Estimated by a model fitted to DFT

Q: What does ML-estimated HSE06 give for a hydrogen atom at an interstitial site beside an yttrium atom occupying a carbon site in 4H-SiC (remark: shallow levels aren't counted)?
A: The thermodynamic charge transition level (0/-1) from the valence band is 2.58 eV.

Q: What does surrogate HSE06 give for a complex of substitutional calcium on the hafnium sublattice and a sodium atom occupying a hafnium site in HfO2 [Pca21]?
A: The neutral binding energy is 1.11 eV.